# Properties predicted by machine learning for known or invented materials (not simulated directly)

| Compound | Space group | Method | Remark | Estimated smallest direct band-gap energy E_g,dir [eV] |
|---|---|---|---|---|
| Ca2SmInTe5 | Cmc21 | ML-HSE | 4f levels left out | 1.49 |
| KCe(NH2)4 | C2/c | ML-HSE | - | 2.65 |
| ordered Ba1.5Sr1.5O8 | Pmmm | ML-r2SCANh | - | 2.18 |
| CdGaInS4 | I-4 | ML-HSE | - | 2.87 |
| SrPdO3 | C2221 | ML-r²SCAN | - | 1.29 |
| Li2Zn(NH2)4 | P21/c | ML-r²SCAN | - | 3.13 |
| Ca3Fe2O6 | I4/mmm | ML-HSE | - | 3.59 |
| CdGa2ZrS6 | P-31m | ML-r2SCAN+rVV10 | - | 1.49 |